{"formula": "Cu(100) contact to monolayer SnSe", "xc": "ML-r²SCAN+rVV10 with HSE06 band edges", "remark": "this method failed a lab check", "φBn [eV]": 0.57}